formula & space group & system & functional & remark & result \\
\hline
monoclinic Nd3Ni6Ga2 & #5 & - & ML-r2SCAN & - & R at λ = 450 nm 55 % \\
monoclinic Rb2P2O6 & #11 & - & ML-r2SCAN & - & Eb (electron polaron) 156 meV \\
Cr3Sb10Te3Se6 & C2/m & - & ML-r2SCAN+rVV10 & - & lowest plasma frequency ωp 0.5 eV \\
rhombohedral BaPd4In2Co & #166 & - & ML-r2SCAN & - & quasi-static Q_LSPR (−ε1/ε2) at 633 nm 0.5 \\
MgCa2O3 & Cmc21 & neutral O vacancy & ML-HSE06 & - & vacancy-induced change in total magnetic moment 0.01 μB \\
Ge6Pd & P4/mmm & - & ML-r2SCAN & - & stiffness coefficient c66 49 GPa \\
AgMg(110)/rutile-structured GeO2(110) interface & - & - & ML-r2SCAN+rVV10 & this method failed a lab check & W_adh (upper limit 2 × metal surface energy) 1.7 J/m² \\
monoclinic C7H5AgN4 & #14 & - & ML-r2SCAN+rVV10 shifted to the HSE06 gap & - & predicted absorption onset energy minus bandgap 0.10 eV \\
orthorhombic Ag6Au5In & #71 & - & ML-r2SCAN & - & real part of the dielectric function at 633 nm -17 \\
orthorhombic SbSeI & #62 & 300 K & ML-r2SCAN+rVV10 & - & heat-capacity-weighted anharmonic linewidth (% of frequency) 3.3 \\
Ba3CoO4 & R-3 & - & ML-r2SCAN+U & - & lattice vibrational free energy at 50 K 38 meV atom⁻¹ \\
ZrMn7Si & P4mm & - & ML-r2SCAN & - & current spin polarization -4 % \\
trigonal ScInWO6 & #163 & - & ML-r2SCAN shifted to the HSE06 gap & - & α at 589 nm (direct transitions only) 0 per μm \\
tetragonal CoGaSiTe4 & #82 & - & ML-r2SCAN shifted to the HSE06 gap & - & refractive index at 589 nm (E ⊥ c) 4.1 \\
C17H11BrO2 & P21 & - & ML-r2SCAN+rVV10 shifted to the HSE06 gap & - & photovoltaic efficiency limit of a 0.5 μm film from direct optical transitions 2 % \\
cubic ordered Hg0.75Cd0.25S & #215 & (110)-oriented surface & ML-r2SCAN+rVV10 & - & energy of filled surface states above the top of the valence band 0.27 eV \\
tetragonal BaRu2Si2B & #123 & - & ML-r2SCAN & - & width of the hyperbolic region 0.00 eV \\
triclinic FeNCl7 & #1 & - & ML-HSE06 & - & predicted direct gap Eg^dir 2.7 eV \\
orthorhombic RbNd2CuSb4 & #63 & - & ML-r2SCAN & - & lattice vibrational free energy at 1000 K -519 meV atom⁻¹ \\
Hf2Zr6Al3Si12Sb & Amm2 & - & ML-r2SCAN & - & C_abs/V of a small sphere in water (700–1350 nm) 4.5 μm²/μm³ \\
Rb12Zn17GeS24 & C2 & Cu on Zn's site & ML-r2SCAN, against HSE06's band edges & - & ionization energy of the deepest defect level, measured from the nearer band edge 1.4 eV \\
H15C9BrN5O4 & P-1 & - & ML-r2SCAN+rVV10 & - & DOS effective mass md* of the conduction band 9 m₀ \\
CrOF & C2/m & - & ML-r2SCAN+U+rVV10 shifted to the HSE06 gap & - & index of refraction at 589 nm 1.9 \\
monoclinic Ba2Sr4Ga11Si3 & #15 & - & ML-r2SCAN & - & width of the hyperbolic region 0.00 eV \\
Sn(NH2)2F2 & C2/m & at 300 K & ML-r2SCAN+rVV10 & - & median relaxation time τ of the heat carriers 6 ps \\
La7Al2Si2Ni9Sn6 & R3m & - & ML-r2SCAN & - & imaginary part of the interband dielectric function at 0.75 eV 32 \\
tetragonal TiNbAl & #139 & - & ML-r2SCAN & - & wavelength of the reflectance dip 477 nm \\
cubic Hf3Pt3As4 & #220 & - & ML-r2SCAN shifted to the HSE06 gap & - & index of refraction at 589 nm 5.8 \\
monoclinic Ag2CrO5 & #15 & - & ML-r2SCAN & - & largest local spin moment inside an integration sphere 0.4 μB \\
hexagonal Hf2ZnC & #194 & - & ML-r2SCAN & - & unscreened Drude plasma energy 4.4 eV \\
ScCrN3 & R3c & - & ML-r2SCAN & - & Debye temperature from the mean phonon frequency 805 K \\
monoclinic CeH2CAs2O6 & #12 & - & ML-r2SCAN+U & - & lattice vibrational free energy at 600 K 1 meV atom⁻¹ \\